Predictions of a model fitted to DFT

Task: estimate the ML-r2SCAN+U result for SrMo(PO4)2 [P21/c].
Answer: bulk modulus 67 GPa

Q: What does ML-r2SCAN with HSE06 band edges give for a Mn-for-Si substitution in Zn₂BaSi₂O₇ [Cmcm, orthorhombic] (under the most favorable growth conditions for the defect) (remark: further charges may be stable)?
A: The formation energy with Fermi level in mid gap is 1.33 eV.

Q: What does ML-r²SCAN give for GaCd₂AgSe₄ (100) [Pmn2₁, orthorhombic]?
A: The surface energy is 0.32 J/m2.

Task: estimate the ML-r2SCAN0 result for ordered Sn₀.₅Si₀.₅F₃ [R3̄m, rhombohedral].
Answer: static dielectric constant 21.2

Q: What does ML-r²SCAN give for the interface between crystalline TaZrN₂ and HfSiO₄, with 4.5 O/nm² at the interface (remark: a learned potential made the glass; this method failed a lab check)?
A: The effective work function is 4.64 eV.

Q: What does ML-HSE give for BaBiO3 [I4/m]?
A: The predicted band gap is 0.18 eV.

Task: estimate the ML-HSE result for Be3(BO3)2 [Pm].
Answer: electronic permittivity 2.75

Task: estimate the ML-r²SCAN result for the Ni(Sc) alloy at 500 K.
Answer: free energy of segregation to grain boundaries -0.96 eV

Task: estimate the ML-HSE result for AgCs₃F₄ [Pmn2₁, orthorhombic].
Answer: predicted band gap 4.52 eV

Task: estimate the ML-r2SCAN+rVV10 result for potassium calcium fluorocarbonate [P6̄m2, hexagonal].
Answer: predicted band gap 4.93 eV

Task: estimate the ML-r2SCAN+rVV10 result for ordered Sn₀.₅Ge₀.₅Br₄ [F4̄3m, cubic].
Answer: hole mass 3.9 m_e

Task: estimate the ML-r²SCAN result for Sr₅GaSbP₄Pt₂ [P2₁/m, monoclinic].
Answer: bulk modulus 57 GPa

Q: What does ML-HSE give for the (012) surface of Fr2(OH)F [P21/m] (from the bulk band edges)?
A: The ionization potential is 4.76 eV.

Q: What does ML-r²SCAN give for NiInTiAcH₃ [Amm2, orthorhombic]?
A: The shear modulus is 41.4 GPa.

Task: estimate the ML-r2SCAN+rVV10 result for Cu₃YSb₃ [P6₃/mmc, hexagonal].
Answer: formation energy -0.29 eV/atom

Q: What does ML-HSE give for a Se-on-Te antisite in In₂TeSe₄ [Pm, monoclinic] (remark: further charges may be stable)?
A: The transition level above valence band (0/-1) is 1.53 eV.

Q: What does ML-HSE06+SOC give for the InP/Ga₀.₁₈₇₅Al₀.₈₁₂₅As₀.₃₇₅Sb₀.₆₂₅ heterojunction on a (110) InAs substrate (remark: this method failed a lab check)?
A: The electron barrier from the first layer into the second is 0.99 eV.

Task: estimate the ML-r2SCAN+rVV10 with HSE06 band edges result for the Bi₂Se₃O₁₀(100) [C2/c]/BaSnO₃(100) [Pm3̄m] interface.
Answer: valence offset (film less substrate) -0.65 eV

Q: What does ML-r2SCAN+rVV10 give for C-type promethia (111) (remark: 4f levels left out)?
A: The ionization potential is 5.36 eV.

Q: What does ML-r2SCAN+rVV10 give for the (001) surface of YBi2O4Cl [P4/mmm]?
A: The ionization potential is 7.03 eV.

Task: estimate the ML-r²SCAN result for Ir and Ru on each other's sites in RuIr10B3 [Fm-3m] (charge: 0).
Answer: energy to exchange two nearby atoms -0.02 eV

Task: estimate the ML-r2SCAN with hybrid band edges result for a GaN channel with an Al₀.₉In₀.₁O₀.₉₁N₀.₃₉ dielectric (remark: a learned potential made the glass; this method failed a lab check).
Answer: electron barrier 0.96 eV

Q: What does ML-r2SCAN+rVV10 give for C₁₂H₈CdN₈S₂ [P1̄, triclinic]?
A: The electron effective mass is 6.2 m_e.

Task: estimate the ML-r²SCAN result for Y₃Se₂S [P3̄m1, trigonal].
Answer: predicted band gap 0.00 eV

Task: estimate the ML-r²SCAN result for HfMgGe₃O₉ (101̄4) [R3̄, rhombohedral].
Answer: ionization potential 7.28 eV

Q: What does ML-r²SCAN give for Al₂Rh₃W [Cmme, orthorhombic]?
A: The formation energy is -0.76 eV/atom.

Q: What does ML-r2SCAN+U, with HSE06's ε∞ give for ULiNa₂O₄ [P2₁/m, monoclinic]?
A: The static dielectric constant is 12.4.

Task: estimate the ML-r²SCAN result for AgMgP [F4̄3m, cubic].
Answer: static dielectric constant 19.5

Task: estimate the ML-r²SCAN result for a dilute P solute in Rh [Fm-3m].
Answer: heat of solution from its element -0.63 eV

Task: estimate the ML-r²SCAN result for Os₃WMg₂ [P3̄m1, trigonal].
Answer: bulk modulus 227 GPa

Task: estimate the ML-r2SCAN+rVV10 result for C-Si-H glass (15 at.% Si and 7 at.% H, balance C, 2.959 g/cc) (remark: a learned potential made the glass).
Answer: Young's modulus 417 GPa

Q: What does ML-r2SCAN+rVV10 give for InCsK₂Cl₄ [P2/m, monoclinic]?
A: The electron effective mass is 0.73 m_e.